Surrogate-model predictions

When AlB2-type YSi2(10-11) deposited on tetragonal NbAs(101) is calculated with estimated r²SCAN+rVV10, the work per unit area to separate the interface into two free surfaces is 2.02 J/m^2.
We ran estimated r²SCAN+rVV10 on P4/nmm PbBrF(001) on F-43m ZnTe(110) and found that its work per unit area to separate the interface into two free surfaces is 0.25 J/m^2.
We ran estimated r²SCAN+rVV10 on orthorhombic BaPbO3(001) deposited on cubic InAs(100) and found that its work per unit area to separate the interface into two free surfaces is 1.51 J/m^2.
When tetragonal TiAl(101) deposited on tetragonal Ti3Ge(101) is calculated with estimated r²SCAN+rVV10, the work per unit area to separate the interface into two free surfaces is 3.48 J/m^2.
We ran estimated r²SCAN+rVV10 on cubic LaMg2(100) deposited on fcc Cu(100) and found that its work per unit area to separate the interface into two free surfaces is 2.33 J/m^2.
When CsCl-type TbZn(100) deposited on L12 Ni3Si(111) is calculated with estimated r²SCAN+rVV10, the work per unit area to separate the interface into two free surfaces is 3.56 J/m^2.
When tetragonal Ta2Ni(101) deposited on cubic Ir(100) is calculated with estimated r²SCAN+rVV10, the work per unit area to separate the interface into two free surfaces is 6.25 J/m^2.
When P6/mmm ThNi2(10-10) on Fddd TiSi2(010) is calculated with estimated r²SCAN+rVV10, the work per unit area to separate the interface into two free surfaces is 4.73 J/m^2.